A fitted model's guesses (not calculations).

compound  symmetry  method  remark  result
two-layer Bi<sub>2</sub>Te<sub>2</sub>Se  -  ML-r²SCAN+rVV10  this method failed a lab check  work of separation 0.294 J/m2
LaGeSbO6  R3m  ML-r²SCAN  -  E<sub>f</sub> -2.32 eV atom⁻¹
Cmce Ga(111) on P4/nmm PrOBr(001)  -  ML-r²SCAN+rVV10 with HSE06 band edges  this method failed a lab check; 4f levels left out  n-type barrier height 1.81 eV
Cs<sub>9</sub>(CN)<sub>2</sub>Cl<sub>7</sub>  P31m, no. 157  ML-r²SCAN  -  static dielectric constant ε<sub>0</sub> 6.17
Sr2BeRh  R3m  ML-r²SCAN+rVV10  -  elastic shear modulus 9.4 GPa
C<sub>10</sub>H<sub>7</sub>BrCl<sub>2</sub>O<sub>2</sub>  P-1, no. 2  ML-r²SCAN+rVV10  -  estimated band gap 3.22 eV
SbPSe3  Pnma  ML-r²SCAN and r²SCAN+rVV10  -  static dielectric constant ε<sub>0</sub> 74
V(110) in contact with Mo<sub>2</sub>N(100)  -  ML-r²SCAN+rVV10  this method failed a lab check  work of separation 4.95 J/m2